Properties predicted by machine learning for possibly hypothetical materials (not calculations):

[ML-DFT-r2SCAN] tetragonal Sn (I4_1/amd), dilute Sc dopant: heat of solution from its element = -0.62 eV
[ML-DFT-r2SCAN] alpha-Cr, dilute Ni dopant: heat of solution from its element = 0.53 eV